Approximate values: calculated results with some random noise added.

Method: approximate HSE06 (VASP, unrelaxed); property: segregation energy E_seg from the bulk; structure: substitutional Se on Si site 1 of plane 1, with 4 Si nearest neighbors, in sample 1 of an amorphous Pt0.50Si0.50 contact to Si; value: about -1.47 eV.
Approximate r2SCAN (Ansatz, unrelaxed, k points: 4) segregation energy E_seg from the bulk for substitutional P on Si site 1 of plane 5, with 4 Si nearest neighbors, in sample 1 of an amorphous Co0.50Si0.50 contact to Si: -0.4 eV.
The approximate HSE06+SOC data give the segregation energy E_seg from the bulk for substitutional Al on Si site 2 of plane 3, with 4 Si nearest neighbors, in sample 1 of an amorphous Ti0.50Si0.50 contact to Si as -0.7 eV.
The segregation energy E_seg from the bulk for Sn in a void on the film side of the a-Ti0.50Si0.50/Si interface (sample 23, site 1, coordinated by 4 Ti and 5 Si), according to approximate r2SCAN (VASP, relaxed, k points: 4, spin orbit: False), is about -0.2 eV.
Estimated segregation energy E_seg from the bulk for the amorphous Ti0.33(Si,Ge)0.67 contact to Si0.5Ge0.5 with Ge replaced by S at film site 1 (neighbouring atoms 1 Ti, 3 Ge and 1 Si, sample 1) (approximate r2SCAN (VASP, relaxed)): -2.3 eV.
The short answer is that the approximate r2SCAN (VASP, relaxed) segregation energy E_seg from the bulk for substitutional In on Si site 1 of plane 4, with 4 Si nearest neighbors, in sample 1 of an amorphous Pt0.50Si0.50 contact to Si is about 0.02 eV.
For a system consisting of the Sb-on-Ge substitutional defect with 1 Ti and 3 Ge neighbours in the amorphous Ti0.50(Si,Ge)0.50 overlayer on Si0.5Ge0.5 (contact sample 11, site 3), the approximate r2SCAN (VASP, unrelaxed, k points: 4, spin orbit: False) segregation energy E_seg from the bulk is about -1.56 eV.
This section concerns the P impurity occupying Si site 1 in layer 3 of an amorphous Ti0.50(Si,Ge)0.50 contact to Si0.5Ge0.5 (1 Ge and 3 Si neighbors, wide sample 10), whose segregation energy E_seg from the bulk in approximate r2SCAN (VASP, unrelaxed) is about -0.7 eV.
With the approximate HSE06+SOC functional, the segregation energy E_seg from the bulk for wide model 3 of the a-Ti0.50(Si,Ge)0.50/Si0.5Ge0.5 interface with Sn_Ge in plane 4 (site 5, first shell of 1 Ge and 3 Si) works out to about -0.14 eV.
[approximate HSE06+SOC] The segregation energy E_seg from the bulk for substitutional As on Si site 1 of plane 1, with 4 Si nearest neighbors, in sample 3 of an amorphous Ni0.50Si0.50 contact to Si is -1.38 eV.
